Predictions of a model fitted to DFT for materials that may not exist (not calculations)

[ML-r²SCAN] Nb₃Ni (310) surface in Pm3̄n, no. 223: surface energy γ = 2.53 J m⁻²